Estimated by a model fitted to DFT

crystal  space group  system  method  result
rutile SnO2  P42/mnm  S in place of one O atom next to a Na atom at an interstitial site  ML-estimated HSE06  binding energy with pair and constituents neutral 0.12 eV
bixbyite Sc2O3  -  Ge interstitial in the 0 charge state  estimated r2SCAN  long-range migration barrier 1.12 eV